Predictions of a model fitted to DFT for materials that may not exist (not simulated directly):

| formula | method | result |
|---|---|---|
| Na2Se(111) [Fm-3m]/CuInSe2(101) [I-42d] heterojunction | ML-r2SCAN+rVV10 with HSE06 band edges | valence band offset (Na2Se relative to CuInSe2) -0.5 eV |
| P-4m2 AlInAs2(100) [zincblende (110)] on Cm ScAl3N4(010) [wurtzite (11-20)] | ML-r2SCAN+rVV10 with HSE06 band edges | valence band offset (AlInAs2 relative to ScAl3N4) 1.9 eV |
| ScF3(100) [Pm-3m]/Al4C3(0001) [R-3m] heterojunction | ML-r2SCAN+rVV10 with HSE06 band edges | valence band offset (ScF3 relative to Al4C3) -6.6 eV |
| BiVO4(010) [Pbcn]/Zn2PN3(100) [Cmc21] heterojunction | ML-r2SCAN+rVV10 with HSE06 band edges | valence band offset (BiVO4 relative to Zn2PN3) -1.3 eV |
| RbF(100) [Fm-3m]/AlAs(110) [F-43m] heterojunction | ML-r2SCAN+rVV10 with HSE06 band edges | valence band offset (RbF relative to AlAs) -3.0 eV |
| P4/nmm LaOF(001) on Ia-3 AgSbF6(100) | ML-r2SCAN+rVV10 with HSE06 band edges | valence band offset (LaOF relative to AgSbF6) 1.8 eV |
| Pbcn MgNb2O6(100) on P21 HfZrO4(102) [ferroelectric hafnia (210)], fit 3 | ML-r2SCAN+rVV10 with HSE06 band edges | valence band offset (MgNb2O6 relative to HfZrO4) -0.6 eV |
| KCl(100) [Fm-3m]/PdS2(001) [Pbca] heterojunction | ML-r2SCAN+rVV10 with HSE06 band edges | valence band offset (KCl relative to PdS2) -2.2 eV |